Estimated by a model fitted to DFT

According to ML-r²SCAN+rVV10, P42/mnm V8N(100) on Pna21 BiInO3(010) (remark: this method failed a lab check: work of separation) has an ideal work of separation of 3.96 J m⁻². According to ML-r²SCAN+rVV10, Pm-3m LaSn3(100)/I-4 ZnGa2Se4(100) (remark: this method failed a lab check: work of separation) has an ideal work of separation of 0.89 J m⁻². At the ML-r²SCAN+rVV10 level, Fm-3m TaN(100)/Pa-3 ZnSe2(110) (remark: this method failed a lab check: work of separation) shows an ideal work of separation of 1.66 J m⁻². According to ML-r²SCAN+rVV10, Pnnm FeAs2(101)/Pnma SrSnO3(010) has an ideal work of separation of 1.98 J m⁻². At the ML-r²SCAN+rVV10 level, Pm-3m TmTl(110)/Pnma GdAlO3(110) (remark: this method failed a lab check: work of separation) shows an ideal work of separation of 1.85 J m⁻². At the ML-r²SCAN+rVV10 level, Cmcm YGe(010)/Im-3m Na(110) shows an ideal work of separation of 0.95 J m⁻². At the ML-r²SCAN+rVV10 level, R-3m LiCoO2(0001) on Fddd RuGa2(001) shows an ideal work of separation of 1.15 J m⁻². At the ML-r²SCAN+rVV10 level, P6/mmm LaZn5(0001)/Pm-3n V3Si(110) shows an ideal work of separation of 3.65 J m⁻². At the ML-r²SCAN+rVV10 level, Fd-3m YNi2(100)/Fm-3m Cs2PbCl6(100) (remark: this method failed a lab check: work of separation) shows an ideal work of separation of 2.55 J m⁻². According to ML-r²SCAN+rVV10, P63/mmc Mo2GaC(0001)/Imma Zn2SnO4(101) [spinel (111)] (remark: this method failed a lab check: work of separation) has an ideal work of separation of 2.86 J m⁻². According to ML-r²SCAN+rVV10, Pm-3n Mo3Si(110)/Pm-3m Ni3Si(110) has an ideal work of separation of 6.09 J m⁻². At the ML-r²SCAN+rVV10 level, Pm-3m SrHg(110)/Pmmn RuB2(001) shows an ideal work of separation of 2.25 J m⁻². According to ML-r²SCAN+rVV10, P63/mmc Os(10-10)/P-4m2 InGaAs2(001) [zincblende (100)] (remark: this method failed a lab check: work of separation) has an ideal work of separation of 2.83 J m⁻². At the ML-r²SCAN+rVV10 level, P63/mmc Re(0001)/P63mc ZnS(0001)A [4H polytype] (remark: this method failed a lab check: work of separation) shows an ideal work of separation of 2.07 J m⁻². At the ML-r²SCAN+rVV10 level, P4/nmm InBi(001) on R-3 BaSnF6(01-12) (remark: this method failed a lab check: work of separation) shows an ideal work of separation of 0.35 J m⁻². At the ML-r²SCAN+rVV10 level, Pm-3m LiTl(100)/F-43m BeSe(100) (remark: this method failed a lab check: work of separation) shows an ideal work of separation of 1.12 J m⁻². At the ML-r²SCAN+rVV10 level, Fm-3m Al(100)/P42/mnm SnO2(101) (remark: this method failed a lab check: work of separation) shows an ideal work of separation of 2.69 J m⁻². At the ML-r²SCAN+rVV10 level, I4/mcm Mo2B(211)/P-3m1 HfS2(0001) (remark: this method failed a lab check: work of separation) shows an ideal work of separation of 1.23 J m⁻². At the ML-r²SCAN+rVV10 level, C2/c Cu6Sn5(001)/Pm-3m Pd3Sn(100) shows an ideal work of separation of 3.06 J m⁻². At the ML-r²SCAN+rVV10 level, P63/mmc Nb4AlC3(0001)/Pbcn Mo2C(010) shows an ideal work of separation of 4.84 J m⁻². According to ML-r²SCAN+rVV10, Pmmn Cu3Al(001) on R-3m PdCoO2(0001) has an ideal work of separation of 4.76 J m⁻². At the ML-r²SCAN+rVV10 level, P42/ncm AuI(001)/P213 RuSi(100) shows an ideal work of separation of 0.78 J m⁻². At the ML-r²SCAN+rVV10 level, P213 PdGa(100)/I4/mmm Ca4P2O(001) (remark: this method failed a lab check: work of separation) shows an ideal work of separation of 1.24 J m⁻². At the ML-r²SCAN+rVV10 level, the CoSi2(110)–Na(110) interface (remark: this method has passed no lab check, and failed one on pairs that react) shows an ideal work of separation of 1.5 J m⁻². At the ML-r²SCAN+rVV10 level, Pm-3m TbHg(100)/P-6m2 TaN(10-10) shows an ideal work of separation of 2.94 J m⁻². According to ML-r²SCAN+rVV10, Pm-3m ThTe(100)/P4/nmm WO3(001) (remark: this method failed a lab check: work of separation) has an ideal work of separation of 3.94 J m⁻². According to ML-r²SCAN+rVV10, Pnma YScO3(110) on Fm-3m K2SiF6(111) has an ideal work of separation of 0.72 J m⁻². At the ML-r²SCAN+rVV10 level, I4/mcm Zr2Ni(101)/Pnma FeB(110) shows an ideal work of separation of 4.31 J m⁻². According to ML-r²SCAN+rVV10, Pm-3m Ti3AlN(110)/Fm-3m Pd(100) has an ideal work of separation of 5.52 J m⁻². At the ML-r²SCAN+rVV10 level, Fm-3m Pd(111) on C2/m Y2Si2O7(110) (remark: this method failed a lab check: work of separation) shows an ideal work of separation of 1.11 J m⁻². At the ML-r²SCAN+rVV10 level, P42/mnm TaO2(110)/P4/mmm MnIr(112) shows an ideal work of separation of 2.08 J m⁻². At the ML-r²SCAN+rVV10 level, P-3m1 PtS2(0001)/P63mc GaN(0001)B shows an ideal work of separation of 0.75 J m⁻².